Estimated by a model fitted to DFT

{"compound": "tetragonal Y2BiO2(101) covered by CsCl-type NdZn(111)", "method": "ML-estimated r2SCAN+rVV10", "ideal work of separation (W_sep) [J m⁻²]": 1.66}